# Machine-learning estimates (not first-principles results)

ML-r2SCAN gives Nb3Ta4Zn (#123) a cohesive energy with spin-orbit coupling of 6.3 eV/atom.

ML-r2SCAN predicts that GaPt5Y2 (#107) has a cohesive energy with spin-orbit coupling of 5.6 eV/atom.

ML-r2SCAN predicts that Ca5Pt2Cu5 (C2/m) has a cohesive energy with spin-orbit coupling of 3.7 eV/atom.

ML-r2SCAN gives Ag2MgS4Si (#121) a cohesive energy with spin-orbit coupling of 3.8 eV/atom.